ML estimates for known or invented materials (not calculations)

As6N4O4Sr in C2/c by ML-hybrid DFT (HSE06) → predicted electronic band gap 3.52 eV
B2S4W in P-6m2 by ML-HSE06+D3 → predicted electronic band gap 2.03 eV
LiGa3Si2N6 in Pmc21 by ML-hybrid DFT (HSE06) → predicted electronic band gap 4.58 eV
Cu3In4La4Y6Zn3 in Pmma by ML-hybrid DFT (HSE06) → predicted electronic band gap 0.00 eV
CrCuO4 in Pnma by ML-hybrid DFT (HSE06) → predicted electronic band gap 3.03 eV
Ag2Cl8InNa in P-1 by ML-hybrid DFT (HSE06) → predicted electronic band gap 1.25 eV
NaCrF4 in P21/c by ML-hybrid DFT (HSE06) → predicted electronic band gap 5.22 eV
Ca2F8GaIn in P2/m by ML-hybrid DFT (HSE06) → predicted electronic band gap 3.32 eV
B6HfMgO18Sr6 in R-3 by ML-hybrid DFT (HSE06) → predicted electronic band gap 6.71 eV
HfInMnS3 in Cmcm by ML-hybrid DFT (HSE06) → predicted electronic band gap 0.00 eV
MgTiN2 in Pm by ML-hybrid DFT (HSE06) → predicted electronic band gap 1.74 eV
As2GaKO7 in P-1 by ML-hybrid DFT (HSE06) → predicted electronic band gap 5.01 eV